NdZr2Si2 in P4/nmm | ML-r2SCAN meta-GGA | visible light transmittance of a 10 nm film: 25.4 %
Ta2Ag7 in C2/m | ML-r2SCAN meta-GGA | visible light transmittance of a 10 nm film: 26.2 %
Rb2Au2Sn3 in C2/m | ML-r2SCAN meta-GGA | visible light transmittance of a 10 nm film: 29.3 %
Ca6In9Ag3S3N2 in P4/nmm | ML-r2SCAN meta-GGA | visible light transmittance of a 10 nm film: 33.0 %
Mn2Ni9Si in P4/mmm | ML-r2SCAN meta-GGA | visible light transmittance of a 10 nm film: 15.9 %
Ca2Zn6Si3 in I-42m | ML-r2SCAN meta-GGA | visible light transmittance of a 10 nm film: 17.9 %
Ca3RhSb2 in Pnma | ML-r²SCAN+rVV10 | visible light transmittance of a 10 nm film: 38.8 %
Cu2AgZn2 in C2/m | ML-r2SCAN meta-GGA | visible light transmittance of a 10 nm film: 49.5 %